Surrogate-model predictions

At the surrogate r²SCAN+rVV10 level, Fm-3m Au(100) on I41/amd CaCrO4(101) (remark: this method failed a lab check: work of separation) shows a work of separation of 0.6 J/m².